Machine-learning estimates for possibly hypothetical materials (not first-principles results)

[ML-r²SCAN+rVV10] AgAs4O6Br (space group P6/mmm): formation energy per atom including spin-orbit coupling = -1.1 eV atom⁻¹